Estimates for ideal, clean interfaces

{"formula": "Tm (0001)/BeO (10-10) interface", "xc": "ML-estimated r²SCAN+rVV10", "remark": "this method failed a lab check: work of separation", "work of separation [J/m²]": 1.4}